Every entry in this file is a machine-learned estimate of what the listed functional would return, not a calculated or measured result. Some random noise has been added.

Within the ML-r²SCAN+rVV10 approximation, the interfacial work of separation (both surfaces relaxed, impurity retained by the one that binds it more strongly) for NiAl(110) on TiO2-terminated cubic perovskite-type SrTiO3(001) with Al at an areal density of 13.2 nm^-2 where the two meet (remark: this method failed a lab check: a work of adhesion's change between two substrates) takes the value 1.88 J m⁻².
The ML-r²SCAN+rVV10 functional places the relaxed work of separation (cost per unit area of detaching the film, with the impurity on the more favourable face) for an overlayer of Cu(001) on shcherbinaite-type V2O5(001) with 4.9 B atoms per square nanometre at the buried interface (remark: this method failed a lab check: a work of adhesion's change between two substrates) at 1.5 J m⁻².
The entry for interstitial Ta at an interface site in the NiP3 (relaxed from COD 1526484)/Si(110) stack (remark: an idealized interface) records the ML-r2SCAN bulk-to-interface transfer energy (dopant energy at the best interface site minus that in the semiconductor) as -2.0 eV.
Turning to Cu on Ge's site next to interstitial S in zinc-blende SiGe (F-43m, an ordered alloy), the ML-HSE06 complex binding energy (positive if bound) for neutral pair from neutral constituents amounts to about 1.18 eV.
The table lists the ML-r2SCAN segregation energy for Ag at an interstitial site in the interfacial region of Pt/Si(100) (remark: an idealized interface) as about -3.12 eV.
We consider the Fe_i defect at the interface of Ni5Ga3 on Si(111) (remark: an idealized interface), for which the ML-r2SCAN segregation energy (best interface site versus semiconductor bulk, negative values favour pile-up) is -2.0 eV.
In the case of the Ir(111)/HfO2(110) (polar orthorhombic hafnia type) interface after the addition of C at 0.91 monolayer coverage (remark: this method failed a lab check: a work of adhesion's change between two substrates), the work of separation (relaxed separated slabs minus the joined interface, per unit area, with the impurity on its preferred side) from ML-r²SCAN+rVV10 is 1.7 J m⁻².
The segregation energy per dopant atom that ML-r2SCAN assigns to Mg occupying one Si site in the interfacial region of TaAl3/Si(100) (remark: an idealized interface) is about -1.50 eV.
Note on the interface between Au(111) and rock salt-type NbN(001) containing 6.6e14 atoms/cm² of F (remark: not checked against measurements): interfacial work of separation with ML-r2SCAN is 0.2 J m⁻².
For a system consisting of the TiAl(101)/ZrO2(210) (polar orthorhombic hafnia type) interface with 4.3 atoms/nm² of O (remark: this method failed a lab check: a work of adhesion's change between two substrates), the ML-r²SCAN+rVV10 relaxed work of separation (cost per unit area of detaching the film, with the impurity on the more favourable face) is 1.8 J m⁻².
Within the ML-HSE06 approximation, the Eb for neutral pair from neutral constituents (positive means attraction) for Fe on Si's site next to interstitial Zn in zinc-blende SiGe (F-43m, an ordered alloy) takes the value about 2.3 eV.
This section concerns ErS on Si(111) with a single Co interstitial at the interface (remark: an idealized interface), whose minimum segregation energy (interface minus semiconductor interior, at the most favourable site) in ML-r2SCAN is about -1.35 eV.
The ML-HSE06 prediction for the E_bind (neutral pair from neutral constituents, positive if bound) of the complex formed by a Pd interstitial defect and a B interstitial defect in theta-aluminum(III) oxide is about 2.0 eV.
Turning to the vacancy-centred Mg2Te2V cluster in silicon (Si), the ML-HSE06 total binding energy (fully separated minus clustered, neutral charge states throughout) amounts to 9.0 eV.
As for a vacancy with four P on neighbouring lattice sites in α-Ge with an extra Ag atom between lattice sites attached, the interstitial binding energy (relative to the existing neutral cluster and a distant neutral interstitial, positive if bound) with ML-HSE06 comes out at about 3.61 eV.
Using ML-r2SCAN, we find that the film-substrate work of separation (including relaxation, with the impurity remaining on the surface where it is more stable) for In(101) on CrB-type NbB(010) with O at an areal density of 13.1 nm^-2 trapped beneath the film (remark: not checked against measurements) is 1.11 J m⁻².
